These calculated values have been blurred a little, so none is exact

Calculations on N on C's site next to interstitial H in 3C-SiC [F-43m] with approximate HSE06 yield an association energy for N_C(+1) + H_i(+1) → N_C–H_i(+2) of -0.71 eV.